{"formula": "triclinic In3Zn4B3Sb2N12", "sg": "P1, #1", "xc": "ML-r²SCAN+rVV10", "bulk modulus [GPa]": 169}
{"formula": "trigonal Fe2CaO6", "sg": "P-31m, #162", "xc": "ML-r2SCAN", "formation energy [eV/atom]": -1.74}
{"formula": "tetragonal La3SiN3(001) surface", "sg": "P4/nmm, #129", "xc": "ML-PBEsol", "work function [eV]": 2.00}
{"formula": "orthorhombic GaAu7Ca2", "sg": "Fmmm, #69", "case": "neutral Va_{Au}, Au-rich", "xc": "ML-r2SCAN", "formation energy [eV]": 0.45}
{"formula": "LaCrPaO6", "sg": "P312", "xc": "ML-r2SCAN", "electron effective mass [m_e]": 5.3}
{"formula": "SrSi/ZnTe (001) interface", "xc": "ML-r2SCAN", "interface energy [J/m²]": -1.07}
{"formula": "triclinic ScAc2H14N13O4", "sg": "P-1, #2", "xc": "ML-r²SCAN+rVV10", "hole mass [m_e]": 7.1}
{"formula": "I4/mmm In(101) on Fm-3m SrO(100), fit 2", "xc": "ML-r²SCAN+rVV10", "remark": "this method failed a lab check", "work of separation [J/m²]": 0.65}
{"formula": "cubic ScRb3Se3", "sg": "P2_13, #198", "xc": "ML-r²SCAN+rVV10", "bulk modulus [GPa]": 17.9}
{"formula": "rhombohedral Nb2NSe2", "sg": "R-3m, #166", "xc": "ML-r2SCAN", "resistivity at 300 K [μΩ cm]": 91}
{"formula": "cubic BiRaTlTeO6(210) surface", "sg": "F-43m, #216", "case": "from the bulk band edges", "xc": "ML-r2SCAN", "ionization potential [eV]": 4.67}
{"formula": "Bi2S3", "sg": "C2/m", "case": "(001) surface, from the bulk band edges", "xc": "ML-r²SCAN+rVV10", "ionization potential [eV]": 6.24}
{"formula": "ZrNbS4 (2L)", "xc": "ML-r²SCAN+rVV10", "remark": "this method failed a lab check", "work of separation [J/m²]": 0.328}
{"formula": "monoclinic ZnSb4O9", "sg": "P2/c, #13", "xc": "ML-r2SCAN", "shear modulus [GPa]": 46.7}
{"formula": "RhSn2 on GaN(0001)", "xc": "ML-r²SCAN with HSE06 band edges", "remark": "this method failed a lab check", "electron barrier [eV]": 0.78}
{"formula": "Mg in Ag at 450 K", "xc": "ML-r2SCAN", "free energy of segregation to grain boundaries [eV]": -0.15}
{"formula": "P4/mbm Nb3B2(110) on Fm-3m MgO(100)", "xc": "ML-r²SCAN+rVV10 with HSE06 band edges", "remark": "this method failed a lab check", "electron barrier [eV]": 2.60}
{"formula": "TaRu/β-Ga2O3 (100) interface", "xc": "ML-r²SCAN with HSE06 band edges", "remark": "this method failed a lab check", "electron barrier [eV]": 0.36}
{"formula": "orthorhombic Sr2Te9As6P4", "sg": "Cmm2, #35", "xc": "ML-r2SCAN", "electron effective mass [m_e]": 0.48}
{"formula": "SnPTe3", "sg": "Pc", "xc": "ML-r²SCAN+rVV10", "remark": "without LO-TO splitting", "highest zone-center phonon [cm-1]": 402}
{"formula": "orthorhombic PtCuBe3Ti7(010) surface", "sg": "Pmn2_1, #31", "xc": "ML-LDA", "work function [eV]": 4.01}
{"formula": "triclinic Al4CaBaTe2P4", "sg": "P-1, #2", "xc": "an ML model of an optimally tuned hybrid with spin-orbit coupling", "estimated band gap [eV]": 2.00}
{"formula": "ZnCN2", "sg": "R-3m", "xc": "ML-r²SCAN+rVV10", "bulk modulus [GPa]": 132}
{"formula": "Ag (001)/Si-terminated La2SiO5 (010)", "xc": "ML-r²SCAN+rVV10 with HSE06 band edges", "electron barrier [eV]": 2.30}
{"formula": "monoclinic CaGeO3(10-1) surface", "sg": "C2/c, #15", "case": "from the bulk band edges", "xc": "ML-HSE06", "ionization potential [eV]": 8.45}
{"formula": "BaWO4", "sg": "I41/a", "case": "(110) surface, from the bulk band edges", "xc": "ML-HSE06", "ionization potential [eV]": 8.23}
{"formula": "K2HfCl4·H2O", "sg": "Pnma", "case": "(011) surface", "xc": "ML-r2SCAN", "surface energy [J/m2]": 0.15}
{"formula": "rhombohedral PdBa2Se(10-11) surface", "sg": "R-3m, #166", "xc": "ML-r²SCAN+rVV10", "ionization potential [eV]": 3.34}
{"formula": "Mg4Zr4Bi8S3O21", "sg": "P3", "xc": "ML-r2SCAN", "formation energy [eV/atom]": -2.23}
{"formula": "a-La0.9Sc0.1O1.5/4H-SiC gate stack", "xc": "ML-r²SCAN with hybrid band edges", "remark": "a learned potential made the glass; this method failed a lab check", "electron barrier [eV]": 0.14}
{"formula": "ML TiS3/Cu (100)", "xc": "ML-r²SCAN+rVV10 with HSE06 band edges", "remark": "this method failed a lab check", "electron barrier [eV]": 0.20}
{"formula": "rhombohedral Ru2YP2", "sg": "R-3, #148", "xc": "ML-r2SCAN", "mean linear thermal expansion at 300 K [ppm/K]": 7.1}